Rough figures, taken from calculations and perturbed at random.

This section concerns substitutional Se on the As site at the AlAs/GaAs(001) interface (0.78×10¹⁴ atoms/cm²), whose segregation energy from bulk GaAs in approximate r²SCAN is -0.07 eV.
Estimated segregation energy from bulk GaN for substitutional Sb on the N site at the Al0.25Ga0.75N/GaN(0001) interface (2.85×10¹⁴ atoms/cm²) (approximate r²SCAN): -0.1 eV.
With approximate r²SCAN, the dopant segregation energy (interface minus Si bulk) for thallium occupying Ge or Si lattice sites at the interface of Si0.75Ge0.25 on (110)-oriented silicon (1.19×10¹⁴ atoms/cm²) (remark: the alloy is an ordered stand-in) is -0.11 eV.
Within the approximate r²SCAN approximation, the dopant segregation energy (interface minus Si bulk) for indium occupying Ge or Si lattice sites at the interface of Si0.5Ge0.5 on (111)-oriented silicon (1.95×10¹⁴ atoms/cm²) (remark: the alloy is an ordered stand-in) takes the value about -0.3 eV.
Within the approximate r²SCAN approximation, the segregation energy from bulk In0.5Al0.5As for the B-on-Al or B-on-In substitutional defect at the interface of In0.5Al0.5As on (001) InP (0.72×10¹⁴ atoms/cm²) takes the value about -0.3 eV.
Our approximate r²SCAN estimate of the segregation energy from bulk In0.5Al0.5P for Ge in place of Al, Ga or In at the interface of In0.5Al0.5P on In0.5Ga0.5P(001) (1.55×10¹⁴ per cm²) is 0.0 eV.
The approximate r²SCAN segregation energy from bulk Si0.75Ge0.25 for nitrogen occupying Ge or Si lattice sites at the interface of Si0.75Ge0.25 on (110)-oriented silicon (1.19×10¹⁴ atoms/cm²) (remark: another sort of site lies lower; the alloy is an ordered stand-in) is 0.0 eV.
The approximate r²SCAN segregation energy from bulk AlAs for substitutional Te on the As site at the AlAs/GaAs(001) interface (1.56×10¹⁴ atoms/cm²) is -0.05 eV.
Approximate r²SCAN predicts the dopant segregation energy (interface minus Si bulk) for indium occupying Ge or Si lattice sites at the interface of Si0.5Ge0.5 on (001)-oriented silicon (0.84×10¹⁴ atoms/cm²) (remark: the alloy is an ordered stand-in) to be -0.25 eV.
The short answer is that the approximate HSE segregation energy from bulk GaAs for substitutional C on the As site at the AlAs/GaAs(001) interface (1.56×10¹⁴ atoms/cm²) is about -0.5 eV.
The value we adopt for the approximate r²SCAN segregation energy from bulk InP of the Zn-on-Ga or Zn-on-In substitutional defect at the interface of In0.5Ga0.5As on (001) InP (0.72×10¹⁴ atoms/cm²) is -0.14 eV.
The approximate HSE data give the segregation energy from bulk Si0.25Ge0.75 for substitutional C on Ge or Si sites at the Ge/Si0.25Ge0.75(001) interface (1.59×10¹⁴ atoms/cm²) (remark: the alloy is an ordered stand-in) as about -0.02 eV.
Evaluating the segregation energy from bulk In0.5Al0.5P for Sn in place of Al, Ga or In at the interface of In0.5Al0.5P on In0.5Ga0.5P(001) (0.78×10¹⁴ per cm²) with approximate r²SCAN gives -0.04 eV.
The approximate r²SCAN functional places the segregation energy from bulk GaAs for the Si-on-Ga or Si-on-In substitutional defect at the interface of In0.25Ga0.75As on (001) GaAs (0.78×10¹⁴ atoms/cm²) at 0.0 eV.
Approximate r²SCAN puts the segregation energy from bulk GaAs for B in place of Ga or In at the interface of In0.5Ga0.5P on GaAs(001) (0.78×10¹⁴ per cm²) at -0.1 eV.
Question: For substitutional Sn on Ge or Si sites at the Ge/Si0.25Ge0.75(001) interface (0.79×10¹⁴ atoms/cm²) (remark: the alloy is an ordered stand-in), what is the segregation energy from bulk Si0.25Ge0.75 in approximate r²SCAN? Answer: 0.01 eV.
Property: segregation energy from bulk GaN; system: Mn in place of Ga or In at the interface of In0.25Ga0.75N on GaN(0001) (2.85×10¹⁴ per cm²) (remark: a nearly equal site gives another shift); approximate r²SCAN value: -0.13 eV.
We consider the Ge/Si(111) heterostructure with an interfacial Ge or Si atom replaced by Mg (1.95×10¹⁴ atoms/cm²), for which the approximate HSE dopant segregation energy (interface minus Si bulk) is about -0.97 eV.
